Approximate values: calculated results with some random noise added.

For a scandium dopant on a gallium site next to a gallium-site vacancy in wurtzite gallium nitride (P63mc, No. 186) (remark: Sc_Ga–v_Ga can rearrange into a lower defect), the transition level below conduction band (+1/0) expected from approximate HSE06 hybrid DFT is 2.22 eV.
For Mg on Si's site next to N on O's site in alpha-quartz SiO2 (P3221) (remark: Mg_Si–N_O(-3) may not be converged; Mg_Si–N_O can rearrange into a lower defect), the transition level below conduction band (-2/-3) at the approximate HSE06 hybrid DFT level of theory is 2.5 eV.
According to approximate HSE06 hybrid DFT, the transition level below conduction band (0/-1) for an aluminum dopant on a gallium site next to a lithium dopant on a zinc site in InGaZnO4 (IGZO) (P2/m, No. 10, long-range-ordered alloy) equals about 2.55 eV.
Based on approximate HSE06 hybrid DFT, the transition level below conduction band (+2/+1) for a carbon dopant on a boron site next to an oxygen dopant on a nitrogen site in hexagonal boron nitride is estimated at 4.02 eV.
Applied to a calcium dopant on a zirconium site next to a chlorine dopant on an oxygen site in monoclinic zirconia (remark: the host may rearrange around Ca_Zr–Cl_O(+1)), approximate HSE06 hybrid DFT gives the transition level below conduction band (+1/-1) as 4.12 eV.
Approximate HSE06 hybrid DFT transition level below conduction band (+2/+1) for F on O's site next to a vacancy of O in bixbyite In2O3 (Ia-3): 0.4 eV.
For a boron dopant on an aluminum site next to a nitrogen-site vacancy in wurtzite aluminum nitride (P63mc, No. 186) (remark: B_Al–v_N(-3) can rearrange into a lower defect; B_Al–v_N can rearrange into a lower defect), the approximate HSE06 hybrid DFT transition level below conduction band (-1/-3) is 0.9 eV.
The approximate HSE06 hybrid DFT result for the transition level below conduction band (+2/+1) of a hafnium–oxygen divacancy in HfO2 (hafnium oxide) (Pca21, No. 29) (remark: the host may rearrange around v_Hf–v_O(+2); a lower state of v_Hf–v_O(+2) may be missing; the host may rearrange around v_Hf–v_O(+1)) is about 4.5 eV.
The approximate HSE06 hybrid DFT functional places the transition level below conduction band (+1/-1) for a fluorine dopant on an oxygen site next to an oxygen-site vacancy in sinoite (disilicon dinitride oxide) at about 3.03 eV.
Within approximate HSE06 hybrid DFT, the transition level below conduction band (0/-1) for a selenium dopant on an arsenic site next to a gallium-site vacancy in ZB gallium arsenide comes to about 0.8 eV.
For As on Si's site next to Te on Si's site in diamond cubic Si (Fd-3m), the transition level below conduction band (+2/+1) expected from approximate HSE06 hybrid DFT is about 1.13 eV.
